Surrogate-model predictions.

Cu3TaTb2 (space group P4/mmm, #123) / ML-r2SCAN / formation energy from the elements -0.08 eV per atom
Nb3V5S3 (space group Pmm2, #25) / ML-HSE06 / formation energy from the elements -0.69 eV per atom
Zn3BN3 (11-20) (space group P6_3/m, #176) / ML-r2SCAN / ionization potential 4.55 eV
LiInF4 (space group I41/a) / ML-r2SCAN0 (remark: without LO-TO splitting) / ω_max(Γ) 557 1/cm
HfNb4Ge3Te16 (space group Pmmm) / ML-r2SCAN+rVV10 / modulus of rigidity (G) 19.2 GPa
RhCa6SBr4N3 (space group R-3m, #166) / ML-r2SCAN / lattice contribution to the thermal conductivity at 300 K (directional average, single isotope per element, r2SCAN + BTE) 3.6 W/(m K)
2L-Ca2CuO2Br2 / ML-r2SCAN+rVV10 (remark: this method failed a lab check) / interlayer separation energy 0.274 J m-2
Cd(0001) (P6_3/mmc)/RbLaSe2(0001) (R-3m) contact / ML-r2SCAN+rVV10 with HSE06 band edges (remark: this method failed a lab check) / Schottky barrier height for electrons 2.70 eV
CoNiFeNb (space group Pmmm, #47) / ML-r2SCAN / ωp 4.03 eV
full-Heusler SnTiNi2, neutral vacancy on the tin sublattice, in the tin-rich limit / ML-r2SCAN / formation energy 1.90 eV
CaLiFCl2 (space group P2_1/m, #11) / ML-r2SCAN+rVV10 / average electron effective mass 0.74 m_0
Rb3B6O10Cl (space group R3m, #160) / ML-HSE06 / ε∞ 2.41
Al2Ca (space group Fd-3m, #227) / ML-r2SCAN, quasi-harmonic to first order / mean linear thermal expansion coefficient at 300 K from r2SCAN 15.2 ppm/°C
2L-NaSnPO3F(OH) / ML-r2SCAN+rVV10 (remark: this method failed a lab check) / interlayer separation energy 0.565 J m-2
1L WSSe (S side down) supported on Sn(100) / ML-r2SCAN+rVV10 with HSE06 band edges (remark: this method failed a lab check) / Schottky barrier height for electrons 0.49 eV
F-terminated diamond(001) with a TaNi2Ga overlayer / ML-r2SCAN / interfacial energy -2.33 J m-2